# Predictions of a model fitted to DFT for possibly hypothetical materials

Compound, Space group, Case, Theory, Result
ScPt3B (001), "P4mm, tetragonal", -, an ML model of the study of adsorption in HSE06 (starting from r2SCAN's structures), adsorption energy E_ads of S at the HSE06 level -1.71 eV
Sc5InSe4, I4/m, (310) surface, ML-r2SCAN, Ead of H using r²SCAN -0.04 eV
Y2S3 (010), "Fddd, orthorhombic", -, an ML model of the study of adsorption in HSE06+D4 (starting from r2SCAN's structures), O adsorption energy (HSE06+D4) 1.22 eV
Sr3Hg5 (111), "Cmcm, orthorhombic", -, ML-RPBE, DFT-RPBE adsorption energy E_ads of H 0.02 eV
Y3Se2 (0001), "P-3m1, trigonal", -, ML-RPBE, DFT-RPBE adsorption energy E_ads of C 1.40 eV
Ti2C (100), "I4_1/amd, tetragonal", -, an ML model of the study of adsorption in HSE06 (starting from r2SCAN's structures), adsorption energy E_ads of O at the HSE06 level -3.39 eV
Bi2Te3 (111), "Fddd, orthorhombic", -, ML-RPBE, E_ads of CH3 (RPBE) 1.43 eV
Y8GaSi12Ir3 (10-12), "P6_3/mmc, hexagonal", -, an ML model of the study of adsorption in HSE06 (starting from r2SCAN's structures), adsorption energy E_ads of H at the HSE06 level -0.86 eV
Sc5Si2S2 (131), "Cmce, orthorhombic", -, an ML model of the study of adsorption in HSE06 (starting from r2SCAN+rVV10's structures), ΔE_ads(CO) at the HSE06 level -2.33 eV
U2Co5B4 (010), "Fmmm, orthorhombic", -, an ML model of the study of adsorption in HSE06 (starting from r2SCAN's structures), adsorption energy E_ads of S at the HSE06 level -3.13 eV
Ca3RuInP4, Cm, (010) surface, ML-r2SCAN, Ead of H using r²SCAN -0.65 eV
BiMoO4 (010), "C2/c, monoclinic", -, ML-RPBE, DFT-RPBE adsorption energy E_ads of H 0.17 eV
AcPtAl (112), "Pnma, orthorhombic", -, ML-RPBE, DFT-RPBE adsorption energy E_ads of H -0.42 eV
Ti2PtPdGaN (10-10), "P-3m1, trigonal", -, ML-RPBE, DFT-RPBE adsorption energy E_ads of F -1.64 eV
CaLaTa2 (100), "Im-3, cubic", -, ML-RPBE, E_ads of CO (RPBE) -2.22 eV
Ti3Hf (10-12), "P6_3/mmc, hexagonal", -, ML-RPBE, DFT-RPBE adsorption energy E_ads of H -0.95 eV
ZrZn3Si2 (11-3), "C2/m, monoclinic", -, ML-RPBE, DFT-RPBE adsorption energy E_ads of N -0.45 eV
Be4NbIrOsPd (100), "Cc, monoclinic", -, ML-RPBE, DFT-RPBE adsorption energy E_ads of C 1.91 eV
Ag2HgSnTe3S (010), "Cm, monoclinic", -, an ML model of the study of adsorption in HSE06 (starting from r2SCAN's structures), adsorption energy E_ads of N at the HSE06 level 2.32 eV
V17Te12 (110), "I-43m, cubic", -, an ML model of the study of adsorption in HSE06+D4 (starting from r2SCAN's structures), F adsorption energy (HSE06+D4) -1.73 eV
In4Sb3 (10-14), "R-3m, rhombohedral", -, an ML model of the study of adsorption in HSE06 (starting from r2SCAN's structures), adsorption energy E_ads of H at the HSE06 level 0.28 eV
Rh2Zn3Ga2 (130), "C2/m, monoclinic", -, ML-RPBE, E_ads of OH (RPBE) -0.13 eV
CsAuC8 (114), "Pmmm, orthorhombic", -, ML-r2SCAN, Ead of H using r²SCAN -0.01 eV
Zr2SiAsTe2 (001), "P-4m2, tetragonal", -, ML-RPBE, DFT-RPBE adsorption energy E_ads of H 0.85 eV
SrMg5Ir2 (110), "Immm, orthorhombic", -, ML-r2SCAN, Ead of S using r²SCAN -2.49 eV
YAg4In8 (100), "I4/mmm, tetragonal", -, ML-r2SCAN, Ead of H using r²SCAN -0.05 eV
Pd5SnSi, P4/mmm, (001) surface, ML-r2SCAN, Ead of O using r²SCAN 0.88 eV
Sm2Cu2In (010), "Cmmm, orthorhombic", -, ML-RPBE, DFT-RPBE adsorption energy E_ads of C 2.25 eV
Sn3La2 (11-23), "R-3c, rhombohedral", -, "ML-BEEF-vdW, on RPBE's structures", E_ads of OH (BEEF-vdW) -1.49 eV
Pr2Pt3 (010), "Cmce, orthorhombic", -, an ML model of the study of adsorption in HSE06 (starting from r2SCAN's structures), ΔE_ads(CO) at the HSE06 level -1.63 eV
Cu2SnTeS2 (100), "Imm2, orthorhombic", -, ML-RPBE, E_ads of CO (RPBE) -0.44 eV
chalcopyrite AgInTe2 (110), -, -, ML-RPBE, E_ads of CO (RPBE) -0.05 eV